ML-r²SCAN predicts that Al<sub>12</sub>Ti<sub>17</sub> in I-43m, cubic has a density of 3.91 g/cm³.
ML-r²SCAN gives Sn<sub>3</sub>Zn<sub>4</sub>Sr in R32, rhombohedral a density of 6.27 g/cm³.
ML-r²SCAN gives Ce<sub>2</sub>PbBa<sub>7</sub>O<sub>2</sub> in I4/mmm, tetragonal a density of 5.49 g/cm³.
ML-r²SCAN predicts that Hf4N3Se in P63/mmc has a density of 13.0 g/cm³.
ML-r²SCAN gives Y4Ni17Sn2S44 in Fmm2 a density of 4.23 g/cm³.
ML-r²SCAN predicts that Sr2BaWO6 in C2/m has a density of 6.16 g/cm³.
ML-r²SCAN predicts that Zn2ZrO3 in P-1 has a density of 5.58 g/cm³.
ML-r²SCAN predicts that Ba3Be2O5 in Cmcm has a density of 5.47 g/cm³.
ML-r²SCAN predicts that Zr<sub>5</sub>Ge<sub>2</sub>Sb<sub>2</sub> in Cmce, orthorhombic has a density of 7.28 g/cm³.
ML-r²SCAN gives Ga<sub>3</sub>PtY in P-1, triclinic a density of 8.79 g/cm³.
ML-r2SCAN+U+rVV10 predicts that CdLiI<sub>4</sub> in I4mm, tetragonal has a density of 4.65 g/cm³.
ML-HSEsol predicts that MgCd7Sn8Sb16 in I-4 has a density of 5.67 g/cm³.
ML-r²SCAN gives MnCu<sub>2</sub>Mg<sub>3</sub> in Fd-3m, cubic a density of 4.25 g/cm³.
ML-r²SCAN predicts that Zn<sub>7</sub>VY<sub>4</sub>Ca<sub>28</sub>N<sub>4</sub> in P-3m1, trigonal has a density of 2.58 g/cm³.
ML-r²SCAN gives Ni<sub>20</sub>Zn<sub>10</sub>Y<sub>2</sub>La<sub>3</sub> in Cmmm, orthorhombic a density of 8.17 g/cm³.
ML-r²SCAN predicts that MnCoSrN<sub>2</sub> in R3, rhombohedral has a density of 5.52 g/cm³.